# Output of a DFT surrogate for materials that may not exist

[ML-r2SCAN+rVV10] Sc4Bi3 (I-43d): formation energy from the elements = -0.8 eV/atom